| crystal | functional | remark | work of separation [J/m²] |
|---|---|---|---|
| Ag(111)/C-ended antiperovskite-type Ti3AlC(111) interface | ML-r2SCAN+rVV10 | this method failed a lab check | 2.44 |
| Pd(111)/CrB-type TaB(111) interface | ML-r2SCAN+rVV10 | this method failed a lab check | 4.68 |
| Pd(001)/MnP-type NiGe(011) interface | ML-r2SCAN+rVV10 | this method failed a lab check | 3.39 |
| Cd(0001)/Nb-ended aluminium diboride-type NbB2(0001) interface | ML-r2SCAN+rVV10 | this method failed a lab check | 2.95 |
| Sn(100)/olivine-type Mg2SiO4(100) interface | ML-r2SCAN+rVV10 | this method failed a lab check | 0.58 |
| Cu(001)/O-ended delafossite-type PdCoO2(0001) interface | ML-r2SCAN+rVV10 | this method failed a lab check | 2.95 |
| TiAl(101)/rock salt-type NaF(110) interface | ML-r2SCAN+rVV10 | this method failed a lab check | 0.84 |
| Nb(110)/orthorhombic perovskite-type CaSnO3(001) interface | ML-r2SCAN+rVV10 | this method failed a lab check | 3.71 |
| Co(0001)/Fe2P-type Pd2Si(0001) interface | ML-r2SCAN+rVV10 | this method failed a lab check | 3.26 |
| Tl(0001)/Sc-ended aluminium diboride-type ScB2(11−21) interface | ML-r2SCAN+rVV10 | this method failed a lab check | 1.34 |
| Al3Sc(111)/monoclinic tungsten trioxide-type WO3(001) interface | ML-r2SCAN+rVV10 | this method failed a lab check | 1.68 |
| Ir(001)/WSi-ended W5Si3-type W5Si3(110) interface | ML-r2SCAN+rVV10 | this method failed a lab check | 5.94 |
| W(110)/FeB-type TiB(210) interface | ML-r2SCAN+rVV10 | this method failed a lab check | 5.08 |
| Sn(100)/MnP-type PtSi(011) interface | ML-r2SCAN+rVV10 | this method failed a lab check | 1.50 |
| Cr(110)/fluorite-type NiSi2(110) interface | ML-r2SCAN+rVV10 | this method failed a lab check | 3.90 |
| Ni(111)/scheelite-type PbWO4(101) interface | ML-r2SCAN+rVV10 | this method failed a lab check | 0.81 |